Q: What does ML-r2SCAN with HSE06 band edges give for a H interstitial (Hᵢ) in marcasite-type OsTe₂ (at the chemical potential limit most favorable to the defect) (remark: further charges may be stable)?
A: The formation energy with Fermi level at valence band top (charge -1) is 3.12 eV.

Q: What does ML-r2SCAN with HSE06 band edges give for Lu vacancy in LuScO3 (space group P63cm) (in the growth that favours it most) (remark: further charges may be stable)?
A: The formation energy with Fermi level at valence band top (charge -1) is 7.46 eV.

Q: What does ML-r2SCAN with HSE06 band edges give for a H interstitial (Hᵢ) in CuInSeS (space group Cc) (at the chemical potential limit most favorable to the defect) (remark: further charges may be stable)?
A: The formation energy with Fermi level at valence band top (charge -1) is 3.06 eV.

Q: What does ML-r2SCAN+rVV10 with HSE06 band edges give for the Ni vacancy (VNi) in Rb₂NiS₂ (space group Immm) (at the chemical potential limit most favorable to the defect) (remark: further charges may be stable)?
A: The formation energy with Fermi level at valence band top (charge -1) is 2.36 eV.